Task: estimate the ML-RPBE result for the tetragonal ScZrRh6 (210) surface (space group P4/mmm).
Answer: adsorption energy of H by RPBE -0.71 eV

Q: What does ML-RPBE give for the orthorhombic Hf3SnO8 (011) surface (space group Pmmm)?
A: The adsorption energy of O by RPBE is 2.96 eV.